Estimates for ideal, clean interfaces

At the ML-estimated r²SCAN+rVV10 level, ZnSnO3(11-20) on top of CaF2(110) shows a work of separation W_sep of 1.06 J m-2.